Surrogate-model predictions

| formula | functional | remark | work of separation [J/m²] |
|---|---|---|---|
| hexagonal TiB2 (0001) on top of orthorhombic PbO (100) | estimated r2SCAN+rVV10 | this method failed a lab check: work of separation | 1.31 |
| Fm-3m Ni(100) on Fm-3m LiCl(100) | estimated r2SCAN+rVV10 | this method failed a lab check: work of separation | 0.56 |
| P-6m2 WN(0001) on R-3 CaPdF6(11-20) | estimated r2SCAN+rVV10 | this method failed a lab check: work of separation | 3.24 |
| rhombohedral GaF3 (01-12) on top of orthorhombic ZnO2H2 (001) | estimated r2SCAN+rVV10 | - | 1.8 |
| orthorhombic Cu3Al (100) on top of orthorhombic CdP2 (100) | estimated r2SCAN+rVV10 | this method failed a lab check: work of separation | 1.25 |
| cubic FeNi3 (100) on top of tetragonal In (110) | estimated r2SCAN+rVV10 | - | 2.64 |
| LiYF4 (101) covered by Pb (001) | estimated r2SCAN+rVV10 | this method failed a lab check: a work of adhesion's change between two substrates | 0.26 |
| R-3m RbSmSe2(10-14) on R-3m RbDyO2(10-14) | estimated r2SCAN+rVV10 | - | 0.62 |
| hexagonal TaSi2 (0001) on top of cubic CdS (110) | estimated r2SCAN+rVV10 | this method failed a lab check: work of separation | 1.36 |
| cubic Ni3Si (110) on top of cubic Sc2O3 (110) | estimated r2SCAN+rVV10 | this method failed a lab check: work of separation | 2.33 |
| cubic SrTe (100) on top of cubic PbTe (110) | estimated r2SCAN+rVV10 | - | 0.41 |
| tetragonal Sn (100) on top of orthorhombic Ti3B4 (001) | estimated r2SCAN+rVV10 | - | 2.82 |
| orthorhombic Mo2C (101) on top of cubic PrMg2 (111) | estimated r2SCAN+rVV10 | - | 3.36 |
| P4/mbm Ta3B2(100) on P41212 Ti5Si4(100) | estimated r2SCAN+rVV10 | - | 5.15 |
| CoAl(110) on PbF2(111) (fluorite structure) | estimated r2SCAN+rVV10 | this method failed a lab check: a work of adhesion's change between two substrates | 1.06 |
| tetragonal Cu2CdSiTe4 (001) on top of cubic LiH (100) | estimated r2SCAN+rVV10 | - | 0.51 |
| cubic Ni3Ge (111) on top of trigonal MgAl2C2 (0001) | estimated r2SCAN+rVV10 | this method failed a lab check: work of separation | 2.4 |
| hexagonal NbN (10-10) on top of tetragonal Zr2Si (001) | estimated r2SCAN+rVV10 | - | 4.2 |
| cubic SrHg (110) on top of tetragonal LaSF (001) | estimated r2SCAN+rVV10 | this method failed a lab check: work of separation | 0.87 |
| orthorhombic YGe (010) on top of cubic ScPdSb (110) | estimated r2SCAN+rVV10 | this method failed a lab check: work of separation | 1.91 |
| tetragonal Sn (101) on top of cubic TbMg (100) | estimated r2SCAN+rVV10 | - | 2.47 |
| monoclinic NbSb2 (20-1) on top of monoclinic Pt3Si (11-1) | estimated r2SCAN+rVV10 | - | 2.23 |
| orthorhombic NbB (001) on top of orthorhombic Pd2B (010) | estimated r2SCAN+rVV10 | - | 3.62 |
| cubic CuCl (100) on top of cubic ZrO2 (110) | estimated r2SCAN+rVV10 | - | 0.86 |